Machine-learning estimates, not calculations

Q: What does ML-estimated HSE06 give for interstitial Be next to interstitial Co in HfO2 [Pca21] (remark: shallow levels aren't counted)?
A: The ε(0/-1) above the valence band maximum is 4.93 eV.